Values estimated by a neural network:

Calculations on UH₂Cl₆ (space group C2/c, monoclinic) with ML-r2SCAN+U+rVV10 yield a hole mass of 26.1 m_e. With ML-r2SCAN with HSE06 band edges, we obtain for the F_O defect in MgZn₂O₃ (space group Imm2, orthorhombic) (remark: further charges may be stable) a transition level above valence band (0/-1) of 3.51 eV.